Q: What does ML-r2SCAN+rVV10 give for CaZn2As2(10-11) on a magnesium silicon arsenide (101) substrate (remark: this method failed a lab check)?
A: The work per unit area to separate the interface into two free surfaces is 0.7 J m⁻².